Estimates, from a fitted model

For each compound: ML-estimated melting temperature [K]; ML-estimated heat of formation [eV/atom]; ML-estimated total thermal conductivity [W/(cm K)]
Pt8Sn is 1761 -0.17 0.27
K2BeH4 is 828 -0.35 0.036
LiTcSe4 is 924 -0.59 0.019
Cu7PS5I is 1182 -0.31 0.009
WI4O17 is 606 -0.46 0.028
Cs9La3CuBr20 is 896 -2.0 0.0044
C23H12F3NO6Mo4 is 724 -0.35 0.036
Ta3Fe3Ni15Pt is 1623 -0.26 0.22
Sn2Ir3Se2 is 1407 -0.34 0.043
As4Se5 is 597 -0.15 0.012
EuTaCl7 is 716 -1.9 0.009
GeHfPt3 is 1787 -0.9 0.025
K3TbI6 is 898 -1.7 0.0060
Ni2SbSeI5 is 728 -0.31 0.009
Nb3Sn8 is 1284 -0.19 0.062
B5F3O7Sr is 995 -3.0 0.024